ML estimates for materials that may not exist.

With ML-r2SCAN+rVV10, we obtain for Zr$_{3}$S(021) [Cmcm] a work function φ of 3.8 eV.
Calculations on MnPd3Ag [P21/m] with ML-r²SCAN yield an intraband plasma frequency of 4.0 eV.
With ML-r2SCAN+rVV10 with HSE06 band edges, we obtain for a Ni(001)/KMgF$_{3}$(110) (cubic perovskite type) stack an electron barrier height of 3.4 eV.
Calculations on an isolated Cu solute atom in Be (beryllium) [Pm$\bar{3}$n] with ML-r²SCAN yield an E$_{sol}$ relative to the pure solute element of 0.4 eV.
Calculations on Ba$_{24}$PbHf$_{5}$O$_{36}$(210) [P$\bar{1}$] with ML-r²SCAN yield a surface formation energy of 0.7 J m-2.
With ML-r2SCAN+rVV10, we obtain for single-layer SnS$_{2}$ supported on HfSiS a W$_{ad}$ (unrelaxed) of 0.2 J m-2.
Calculations on ZnGa$_{4}$HgSe$_{4}$S$_{4}$ [P$\bar{1}$] with ML-r2SCAN and PBEsol yield a static dielectric constant κ of 11.
With ML-r²SCAN, we obtain for LaIn$_{2}$I$_{5}$(100) [Pnma] a surface formation energy of 0.1 J m-2.
Calculations on Ge3RuAu2Se [P2/m] with ML-HSE06 yield a predicted band gap of 0.0 eV.
Calculations on Y$_{2}$BiSe [Pbcm] with ML-r²SCAN yield an enthalpy of formation of -1.5 eV per atom.
Calculations on amorphous Hf94K6 oxynitride with 32% N with ML-r2SCAN+rVV10 (remark: a learned potential made the glass) yield a formation energy of -3.0 eV per atom.
Calculations on Ba$_{4}$YSe$_{3}$O$_{12}$ [P2] with ML-HSE06 yield a predicted band gap of 0.6 eV.